{"formula": "orthorhombic Co₃Th intermetallic", "sg": "Cmcm, #63", "xc": "ML-PBEsol", "magnetisation μ0M [T]": 0.27}
{"formula": "Ni₃Se₂(101̄1)/KPrO₂(101̄4) stack, lattice match 2", "xc": "ML-r2SCAN+rVV10", "shortest nearest-neighbour distance across the interface [angstrom]": 1.9}
{"formula": "orthorhombic bismuth gallium oxide BiGaO₃", "sg": "Imm2, #44", "xc": "ML-r2SCAN", "conduction-band Fröhlich electron–phonon coupling constant": 1.7}
{"formula": "orthorhombic Y₁₂Zr₆In intermetallic", "sg": "Pmma, #51", "xc": "ML-r2SCAN", "λ at the reflectance dip [nm]": 557}